{"compound": "P-4m2 AlGaAs2(100) [zincblende (110)]/Fddd silver sulfate (011) junction, coincidence cell 2", "method": "ML-r2SCAN+rVV10", "remark": "this method failed a lab check", "W_sep [J m⁻²]": 1.32}
{"compound": "F-43m zinc selenide (110)/Pbca palladium diselenide (001) junction", "method": "ML-r2SCAN+rVV10", "remark": "this method failed a lab check", "W_sep [J m⁻²]": 0.28}
{"compound": "R-3m RbNdO2(0001)/C2/m gallium oxide (100) junction", "method": "ML-r2SCAN+rVV10", "remark": "this method failed a lab check", "W_sep [J m⁻²]": 0.29}
{"compound": "P63/mmc tungsten diselenide (0001)/Fm-3m diiridium phosphide (110) junction", "method": "ML-r2SCAN+rVV10", "remark": "this method failed a lab check", "W_sep [J m⁻²]": 0.88}
{"compound": "Im-3m lithium(110)/R-3c alumina(01-12) junction", "method": "ML-r2SCAN+rVV10", "remark": "this method failed a lab check", "W_sep [J m⁻²]": 1.34}
{"compound": "Pm-3m cesium lead chloride (110)/P63/mmc tungsten diselenide (0001) junction", "method": "ML-r2SCAN+rVV10", "remark": "this method failed a lab check", "W_sep [J m⁻²]": 0.20}
{"compound": "I4/mmm MoSi2(001) on F-43m GaAs(111)B, fit 3", "method": "ML-r2SCAN+rVV10", "remark": "this method failed a lab check", "W_sep [J m⁻²]": 1.87}
{"compound": "I41/amd molybdenum monoboride (001)/R-3c tellurium trioxide (01-12) junction, coincidence cell 2", "method": "ML-r2SCAN+rVV10", "remark": "this method failed a lab check", "W_sep [J m⁻²]": 3.45}